{"formula": "Sr6La2Ga4O15", "sg": "P2/c", "xc": "ML-DFT (r2SCAN)", "electronic contribution to the dielectric constant from r2SCAN": 3.57}